## BaB3C2N [Amm2], neutral N vacancy, N-rich
ML-r2SCAN meta-GGA results
formation energy E_f: 5.62 eV